According to ML-r²SCAN+rVV10, perovskite GdGaO3(001) covered by orthorhombic AgCuS(010) (remark: this method failed a lab check) has a work of separation of 0.93 J/m^2.
According to ML-r²SCAN+rVV10, Fm-3m AgCl(100) on Pm-3m ThTe(110) (remark: this method failed a lab check) has a work of separation of 1.86 J/m^2.
At the ML-r²SCAN+rVV10 level, Pm-3m BaZrO3(100) on F-43m BN(110) (remark: this method failed a lab check) shows a work of separation of 1.23 J/m^2.
At the ML-r²SCAN+rVV10 level, tetragonal Sr2TiO4(001) covered by cubic Li2Se(110) (remark: this method failed a lab check) shows a work of separation of 0.81 J/m^2.